Learned estimates of DFT results for known or invented materials

Formula  Space group  System  Theory  Remark  (0/−1) thermodynamic transition level above the valence band edge [eV]
Ag₃NbSe₂S₂  Cmm2, orthorhombic  N_S  ML-hybrid DFT (HSE06)  further charges may be stable  0.6
orthorhombic scandium molybdate  -  N_O  ML-r2SCAN with HSE06 band edges  further charges may be stable  2.4
Cu₂MgSiTeSe₃  Cm, monoclinic  Vac_Cu  ML-hybrid DFT (HSE06)  further charges may be stable  0.1
lithium orthogermanate (Li₄GeO₄)  P1̄, triclinic  Al_Ge  ML-r2SCAN with HSE06 band edges  further charges may be stable  2.3
CsAs₂Se₃  Pnma, orthorhombic  Br_Se  ML-r2SCAN+rVV10 with HSE06 band edges  further charges may be stable  1.3
SrBr2MgV2O8  P-3  Mg vacancy  ML-r2SCAN with HSE06 band edges  further charges may be stable  1.1
double perovskite Sr₂DyNbO₆  -  W_Nb  ML-hybrid DFT (HSE06)  further charges may be stable; 4f levels left out  4.5
Mg2TaN3  Cmc21  interstitial N  ML-hybrid DFT (HSE06)  further charges may be stable  2.5
B1 magnesium oxide  -  C_O  ML-PBE0  further charges may be stable  4.3
aluminum antimonide (AlSb)  P6₃mc, hexagonal  Mg_Al  ML-r2SCAN+rVV10 with HSE06 band edges  further charges may be stable  0.0
BeSnAs2  Pna21  C on As's site  ML-hybrid DFT (HSE06)  further charges may be stable  0.0
tin dioxide (SnO₂)  R3m, rhombohedral  Hᵢ  ML-hybrid DFT (HSE06)  further charges may be stable  3.4